Output of a DFT surrogate for possibly hypothetical materials (not first-principles results)

[ML-r²SCAN] Sr2TaO6H3 (No. 189): hole effective mass = 3.1 m₀
[ML-r2SCAN+rVV10] MgCa2SbAs (No. 36): hole effective mass = 0.5 m₀
[ML-r2SCAN+rVV10] Nd2Cs7Te3Se4 (No. 14): hole effective mass = 6 m₀
[ML-r²SCAN] NaKGe2O5 (No. 14): hole effective mass = 12 m₀
[ML-r2SCAN+rVV10] TlLuGeO3 (P21/m): hole effective mass = 1.0 m₀
[ML-r2SCAN+rVV10] Pu2AgCsCl8 (No. 10): hole effective mass = 22 m₀
[ML-r2SCAN+U] Mn3ZnNi2Ag6O12 (P21): hole effective mass = 2.9 m₀
[ML-r²SCAN] ScBi2O4Cl (No. 123): hole effective mass = 1.0 m₀
[ML-r2SCAN+rVV10] Bi2Sr2Rb2Cl9F3 (No. 160): hole effective mass = 1.8 m₀
[ML-r2SCAN+rVV10] LiBaSi5As5 (No. 35): hole effective mass = 0.7 m₀
[ML-r2SCAN+rVV10] BeHgTe2 (No. 8): hole effective mass = 0.4 m₀
[ML-r2SCAN+U] Cs2Zr(SiO4)2·6H2O (P21/c): hole effective mass = 20 m₀
[ML-r2SCAN+rVV10] C8H5BrN2O6 (No. 2): hole effective mass = 8 m₀
[ML-r²SCAN] WMg3N4 (No. 62): hole effective mass = 2.1 m₀
[ML-r2SCAN+rVV10] MnMgSe2 (No. 160): hole effective mass = 1.6 m₀
[ML-r2SCAN+rVV10] Na8Sb2Te (No. 12): hole effective mass = 0.8 m₀